Approximate values from a learned model for real and hypothetical materials (not first-principles results)

[ML-r2SCAN+rVV10 and r2SCAN] ZnInGaTe2O2 (Pm): maximum effective transverse piezoelectric stress constant of a clamped thin film = 0.40 C/m2
[ML-r2SCAN shifted to the HSE06 gap] AgBaSeF (P4/nmm): birefringence at 589 nm = 0.105
[ML-r2SCAN+rVV10 shifted to the HSE06 gap] Mg5ZnCl12 (Pm): refractive index at a wavelength of 589 nm = 1.73
[ML-r2SCAN with HSE06 band edges] film of Ag3Sb on Si (110) (remark: this method failed a lab check): hole Schottky barrier = 0.42 eV
[ML-r2SCAN+rVV10] NbPd3 (001) on top of NbAs2 (20-1), coincidence cell 4: d_min (film–substrate) = 2.44 Å
[ML-r2SCAN meta-GGA] tetragonal La1 Mg1 Pd1 Sn2 (I-4m2): imaginary part of the interband dielectric function at 1.5 eV = 21.6
[ML-r2SCAN meta-GGA] rhombohedral Pd3 Sn10 Tc8 Zn3 (R3m): modulus of elasticity = 138 GPa
[ML-r2SCAN+U shifted to the HSE06 gap] orthorhombic Cs1 F3 Zn1 (Cmcm): refractive index at a wavelength of 589 nm = 1.54
[ML-r2SCAN meta-GGA] orthorhombic Ge5 Sr1 (Imma): mean ε2 over 800–2500 nm (interband only, no Drude term) = 24.1
[ML-r2SCAN + SOC] trigonal Cd1 F2 O6 S2 (P-3): coefficient α of the linear-in-k spin splitting in the conduction band = 0.0000 eV Å
[ML-r2SCAN+U] orthorhombic Fe1 Se3 Y1 (Pnma): vib. free energy (600 K) = -180 meV/atom
[ML-r2SCAN meta-GGA] trigonal In6 Rh1 W5 (P3m1): lightness (L*) = 77.8